{"formula": "Hf2Zr2MoWO12F4", "sg": "C2/c", "xc": "ML-HSE06", "ε∞": 3.76}
{"formula": "orthorhombic PbSnO₄", "sg": "Pbcn", "case": "Al at the Sn position (Al_Sn)", "xc": "ML-r2SCAN with HSE06 band edges", "remark": "further charges may be stable", "(0/-1) defect level above the top of the valence band [eV]": 0.92}